Estimates for ideal, clean interfaces

Q: What does ML-predicted r2SCAN+rVV10 give for P21/m MoTe2(001) on Pmna PdP2O6(010) (remark: this method failed a lab check: work of separation)?
A: The work of separation is 0.25 J/m^2.

Task: estimate the ML-predicted r2SCAN+rVV10 result for the LaGa2(10-11) [P6/mmm]/AlF3(10-14) [R-3c] interface (remark: this method failed a lab check: work of separation).
Answer: work of separation 0.82 J/m^2

Task: estimate the ML-predicted r2SCAN+rVV10 result for the HfIr3(100) [Pm-3m]/TbMg(100) [Pm-3m] interface.
Answer: work of separation 4.93 J/m^2

Q: What does ML-predicted r2SCAN+rVV10 give for the ThRh3(100) [Pm-3m]/Cr(100) [Im-3m] interface?
A: The work of separation is 6.31 J/m^2.

Task: estimate the ML-predicted r2SCAN+rVV10 result for V(110) on LaOCl(001) (matlockite structure) (remark: this method failed a lab check: a work of adhesion's change between two substrates).
Answer: work of separation 0.94 J/m^2

Q: What does ML-predicted r2SCAN+rVV10 give for I41/amd Sn(100) on Pm-3m Pd3Sn(111)?
A: The work of separation is 2.02 J/m^2.

Task: estimate the ML-predicted r2SCAN+rVV10 result for the Ni3S2(01-12) [R32]/Sc5Si3(10-10) [P63/mcm] interface.
Answer: work of separation 3.69 J/m^2

Task: estimate the ML-predicted r2SCAN+rVV10 result for the YPt3(100) [Pm-3m]/CoGe2(110) [Cmce] interface.
Answer: work of separation 3.92 J/m^2